Cu2 In1 Sb1 Se4 (I-4) by ML-DFT (r2SCAN) → longitudinal sound speed 3.47 km/s
intermetallic Sr2Ag17 (R-3m) by ML-DFT (r2SCAN) → longitudinal sound speed 3.60 km/s
YGdO4 (yttrium gadolinium oxide) (C2/c) by ML-DFT (r2SCAN) → longitudinal sound speed 5.94 km/s
intermetallic WIr3 (P63/mmc) by ML-DFT (r2SCAN) → longitudinal sound speed 5.57 km/s
K8MnSb4 (Fd-3m) by ML-r²SCAN+rVV10 → longitudinal sound speed 3.25 km/s
CuTa2O6 (copper(II) tantalate) (P-1) by ML-DFT (r2SCAN) → longitudinal sound speed 4.99 km/s
GaCrF6 (gallium chromium fluoride) (R-3) by ML-r²SCAN+U → longitudinal sound speed 4.96 km/s
intermetallic Y4InRu2Zn (R-3m) by ML-DFT (r2SCAN) → longitudinal sound speed 4.35 km/s